Estimates, from a fitted model

# ML-estimated effective electron mass [m₀]; ML-estimated θ_D [K]; ML-estimated band gap [electron-volts]; ML-estimated highest optical phonon frequency [cm⁻¹]; ML-estimated formation enthalpy [eV/atom]
Hf3Hg3Se2I14: 0.64 103 1.94 214 -0.82
ZnY2Te4 [Pnma]: 0.359 193 1.03 204 -1.32
Zn1.685In2.21Se0.08S4.92: 0.216 261 2.83 385 -0.81
Rb4SnTe4 [P-43n]: 1.10 118 1.65 185 -0.98
K3Cd3P2As: 0.094 242 0.84 249 -0.50
Sr3H12Br3N5: 0.431 280 4.69 3178 -0.87
antimony oxybromide: 0.484 173 2.99 554 -1.13
MgFe2Se4: 1.30 228 0.51 298 -0.65
Zn0.87Mg0.13Se: 0.151 268 2.81 299 -0.94
Rb2Y2Zn5Sb6: 0.253 186 0.22 198 -0.57
LiBeSb7Ga3Al3: 0.266 275 0.90 473 -0.23
Tl0.05Ag0.95Cl: 0.375 151 3.12 143 -0.66
cesium tribromide: 3.62 98.6 2.53 234 -1.11
V2Ni3S8 [Pbam]: 1.87 311 0.45 446 -0.71
Pb0.9827Nd0.0173Te: 0.057 169 0.32 34.1 -0.38
Sb2Te2.1Se0.9: 0.088 177 0.30 169 -0.15
SrZr0.3Ti0.7O3: 0.95 517 3.28 775 -3.51
LiY(SiO3)2: 0.56 588 7.59 1075 -3.33
Bi25GaSe39: 0.176 169 0.60 187 -0.32
PrMg2Sn2P5: 0.309 319 1.17 370 -0.65
Sr0.85Ca0.6In1.1Sn0.45O4: 0.355 430 3.88 686 -2.52
GaAs0.09P0.91: 0.309 432 2.15 380 -0.51
Rb2Te4.92S0.08: 0.293 133 0.91 200 -0.55
BaPrAgSe3: 0.62 209 2.08 175 -1.75